compound  symmetry  method  estimated VBM–CBM gap [eV]
Ga2YFe4Rh2Si6  I4/mmm, No. 139  ML-r²SCAN  0.00